Estimated by a model fitted to DFT

[ML-predicted HSE06 hybrid DFT] monoclinic hafnia, S_{O}–Cr_{i} center (remark: shallow levels aren't counted): transition level above valence band (+8/+7) = 0.45 eV
[surrogate HSE06 hybrid DFT] alpha-aluminum oxide, Ca_{Al}–Fe_{Al} center (remark: shallow levels aren't counted): transition level above valence band (0/-1) = 1.76 eV
[ML-predicted HSE06 hybrid DFT] hexagonal boron nitride, Hf_{B}–Mg_{B} center (remark: shallow levels aren't counted): transition level above valence band (-1/-2) = 5.12 eV
[ML-HSE06 hybrid DFT] B1 magnesia, Be_{Mg}–F_{O} center (remark: shallow levels aren't counted): transition level above valence band (+1/0) = 5.7 eV